Learned estimates of DFT results for known or invented materials.

Formula  Symmetry  Theory  Bulk/shear modulus ratio
Y-Cu-Ga-Al compound Y2Cu3Ga4Al  P-4m2, tetragonal  ML-r2SCAN  1.95
Sc-Ir-Zn compound Sc4Ir3Zn  I4/mmm, tetragonal  ML-r2SCAN  2.35
Ba-Y compound BaY19  P4/mmm, tetragonal  ML-r2SCAN  1.57
BaCuAsPb6S10  P21, monoclinic  ML-r2SCAN+rVV10  2.15
Ba8C3OAs3  R-3m, rhombohedral  ML-r2SCAN  2.04
Ca-Ni-In compound CaNi2In2  C2/m, monoclinic  ML-r2SCAN  2.70
Sc-Mg-Co compound ScMg3Co4  P-6m2, hexagonal  ML-r2SCAN  2.04
chromium cobalt carbide Cr3Co3C  Fd-3m, cubic  ML-r2SCAN  1.78
LiZn(C2O4)H  P21/c, monoclinic  ML-r2SCAN+rVV10  2.29
calcium ruthenium oxide Ca2RuO4  P4122, tetragonal  ML-r2SCAN  2.92
Cs6Li3Sb2Se12  P-1, triclinic  ML-r2SCAN+rVV10  1.95
BaSn(FeO3)2  R-3  ML-r2SCAN  2.19
La-Ca-Sn compound La3CaSn3  C2/m, monoclinic  ML-r2SCAN  1.76
iron scandium sulfide FeScS2  P2221, orthorhombic  ML-r2SCAN+rVV10  2.09
Y3RhAl3SSi  P-42m, tetragonal  ML-r2SCAN  1.69
Sr5CaTe6  C2/m  ML-r2SCAN+rVV10  1.57
In-Pd-Sn compound In6PdSn2  P-62m, hexagonal  ML-r2SCAN  5.68
copper calcium nickel oxide CuCa5Ni2O8  P4/mmm, tetragonal  ML-r2SCAN+U  1.75
lead lanthanum fluoride PbLa3F3  I4132, cubic  ML-r2SCAN+rVV10  2.21
ScTa2Al3Zn5Pd3  P-3m1, trigonal  ML-r2SCAN  2.17
Ba2Te2S5  P-1, triclinic  ML-r2SCAN+rVV10  2.58
strontium bismuth platinum oxide SrBiPtO6  P312, trigonal  ML-r2SCAN  2.55
Y-Ir-Cu compound Y6Ir7Cu16  P4/mmm, tetragonal  ML-r2SCAN  2.85
Au-Zn-In compound AuZnIn  F-43m, cubic  ML-r2SCAN  5.31
Ba5In4  C2/m  ML-r2SCAN  2.14
Fr2Si2S5  C2/c  ML-r2SCAN+rVV10  2.17
Al2Cr3Ga3Ni8Sn2  Pnma, orthorhombic  ML-r2SCAN  2.10
gadolinium iridium boride Gd2Ir3B6  C2/c, monoclinic  ML-r2SCAN  1.93
indium hafnium niobium oxide InHfNbO6  P42nm, tetragonal  ML-r2SCAN  2.24
CsAsS3  P21, monoclinic  ML-r2SCAN+rVV10  1.88
Hf2PtNiRh2Al3  Amm2, orthorhombic  ML-r2SCAN  3.24
LaPdCd2  Cmcm  ML-r2SCAN  2.94